formula  symmetry  method  plasma frequency ω$_{p}$ [eV]
orthorhombic Ag$_{8}$RhPd$_{2}$  Immm  ML-r2SCAN meta-GGA  4.89